Surrogate-model predictions for possibly hypothetical materials (not first-principles results)

- Rb10Na14Ta2V7AsS39 (space group I-4): ML-r2SCAN+rVV10 hole mass 12.0 m0
- Na3Sr3SbAs2 (space group P-62m, #189): ML-r2SCAN+rVV10 hole mass 0.48 m0
- FrAsHSe3 (space group C2/m, #12): ML-r2SCAN+rVV10 hole mass 0.93 m0
- Ag(AsH3)CAs (space group Pbcm, #57): ML-r2SCAN+rVV10 hole mass 0.57 m0
- RaSmCdPSe2 (space group Cmcm, #63): ML-HSE06 + SOC hole mass 0.54 m0
- CdGaON (space group Pmn21, #31): ML-r2SCAN+U hole mass 1.19 m0
- CaBr2 (space group P4/n, #85): ML-r2SCAN+rVV10 hole mass 2.49 m0
- Cu2CdGeTe3Se (space group Cm): ML-HSE06 with spin-orbit coupling where it matters, averaged at 300 K, over all directions average hole effective mass (HSE06) 0.40 m0
- CsPb (space group I41/acd, #142): ML-r²SCAN hole mass 0.62 m0
- Na2Y2Mn2Po3S3 (space group P4/mmm, #123): ML-r²SCAN hole mass 0.59 m0
- NaCa4F10 (space group C2/m, #12): ML-r²SCAN hole mass 7.0 m0
- Cs2Ce2GeI4Cl (space group P3): ML-r2SCAN+rVV10 hole mass 7.0 m0
- B9H6CoN6O2 (space group C2/m, #12): ML-r2SCAN+rVV10 hole mass 4.3 m0
- C8H8I2NO2Rh (space group P-1, #2): ML-r2SCAN+rVV10 hole mass 4.9 m0
- CoH10As4O16 (space group P31m, #157): ML-r2SCAN+U hole mass 20.9 m0
- NiSb3(PO4)6 (space group R3): ML-r2SCAN+U+rVV10 hole mass 14.2 m0
- GeFeCrO4 (space group P4122, #91): ML-r2SCAN+U hole mass 9.4 m0
- Zn2SbN3 (space group Imm2, #44): an ML model of a calculation of effective masses (r2SCAN on HSE06's structure, without spin-orbit coupling) avg. m_h* 0.86 m0
- Ca3(AsO4)2 (space group C2/m): ML-r²SCAN hole mass 3.5 m0
- ZrCO4 (space group I41/amd, #141): ML-r2SCAN+rVV10 hole mass 2.29 m0
- Zn3CuNi4O8 (space group P4/mmm, #123): ML-r2SCAN+U+rVV10 hole mass 1.25 m0
- Rb2SP2Se6 (space group P21/c, #14): ML-r2SCAN+rVV10 hole mass 2.10 m0
- Rb2Sc2PaSe6 (space group C2/m): ML-r2SCAN+rVV10 hole mass 36 m0
- Na2BiSbSe4 (space group C2/c): ML-r2SCAN+rVV10 hole mass 0.70 m0
- Sr2LaSbO6 (space group Fm-3m): ML-r²SCAN hole mass 2.17 m0
- C14H16O3 (space group P21/m, #11): ML-r2SCAN+rVV10 hole mass 8.2 m0
- K2Cu2HfSe4 (space group C2/m, #12): ML-r2SCAN+rVV10 hole mass 0.65 m0
- RaLa2F8 (space group C2/m): ML-r²SCAN hole mass 5.7 m0
- RbP3O8 (space group Pc, #7): ML-r²SCAN hole mass 14.3 m0
- BaBiF5 (space group Pbcm, #57): ML-r²SCAN hole mass 5.9 m0
- Si14H10I4O6S (space group P-1, #2): ML-r2SCAN+rVV10 hole mass 2.92 m0
- Rb3K3Sn2O3I4 (space group P-3m1, #164): ML-r2SCAN+rVV10 hole mass 2.61 m0